Estimates, from a fitted model

> what's the room-temperature ML-estimated elastic constant C13 of CrF7Ni2?
66 GPa
> what's the room-temperature ML-estimated hardness of Rb9Te6Y?
0.59 GPa
> what's the room-temperature ML-estimated Debye temperature of Y3Tl?
193 K
> what's the room-temperature ML-estimated band gap of Li3SbSe4 (I-43m)?
2.0 eV